Estimates for ideal, clean interfaces

crystal  functional  remark  ideal work of separation [J m⁻²]
Fm-3m RbH(110) on Pm-3m ScF3(110)  surrogate r2SCAN+rVV10  -  1.36
CdS (110) (F-43m) on top of Sc2Te3 (001) (Fddd)  surrogate r2SCAN+rVV10  -  0.96
KNO3 (11-20) (R3m) on top of Na2Se (111) (Fm-3m)  surrogate r2SCAN+rVV10  -  0.33
Ti2GaC (0001) (P63/mmc) on top of Ta2GaC (0001) (P63/mmc)  surrogate r2SCAN+rVV10  -  5.58
Ba3P2O8 (0001) (R-3m) on top of Na2Se (111) (Fm-3m)  surrogate r2SCAN+rVV10  -  0.43
ScB12 (111) (Fm-3m) on top of CuAu (110) (P4/mmm)  surrogate r2SCAN+rVV10  -  3.38
Pt2Si3 (0001) (P63/mmc) on top of Sr2TiO4 (001) (I4/mmm)  surrogate r2SCAN+rVV10  this method failed a lab check: work of separation  1.53
VN (100) (Fm-3m) on top of Ta3B2 (100) (P4/mbm)  surrogate r2SCAN+rVV10  -  3.3